compound, symmetry, system, functional, result
hexagonal La12InB3Sb4, P63/mmc, -, ML-r2SCAN, shear elastic modulus 26.2 GPa
rhombohedral Sr3Au2, R-3, -, ML-r2SCAN, plasma energy ħω_p 2.27 eV
BaLi3Ge3Bi3S15, P4/nnc, -, ML-r²SCAN+rVV10, compression modulus 30.0 GPa
Cu2FeGaS4, I-42m, (110) surface, ML-r2SCAN, ionization energy 5.69 eV